Machine-learning estimates for materials that may not exist (not simulated directly):

We ran ML-r²SCAN on La3Ni2In2N3 (P-3) and found that its opaque-surface solar absorptance α_sol is 54 %.
When In3Zn4AlLa2 (P-4m2, tetragonal) is calculated with ML-r²SCAN, the opaque-surface solar absorptance α_sol is 41 %.
When Sn2Fe3Mg8Ge (Cm, monoclinic) is calculated with ML-r²SCAN, the opaque-surface solar absorptance α_sol is 42 %.
When Hf5ZrHgIrRh3 (C2) is calculated with ML-r²SCAN, the opaque-surface solar absorptance α_sol is 44 %.
When Ca7SnGe2C2 (Cmmm) is calculated with ML-r²SCAN, the opaque-surface solar absorptance α_sol is 59 %.
When Y2Sc10Al7Pd12 (Pm) is calculated with ML-r²SCAN, the opaque-surface solar absorptance α_sol is 43 %.
When AlPt2Sn2 (P4/mbm, tetragonal) is calculated with ML-r²SCAN, the opaque-surface solar absorptance α_sol is 37 %.
We ran ML-r²SCAN on La2MgZr10Ga2Si9Mo4 (P4mm, tetragonal) and found that its opaque-surface solar absorptance α_sol is 46 %.